compound; functional; remark; interfacial work of separation [J/m2]
Ir(001) on Ti-ended Ti2GaC(0001) (211 MAX structure); ML-r2SCAN+rVV10; this method failed a lab check; 6.59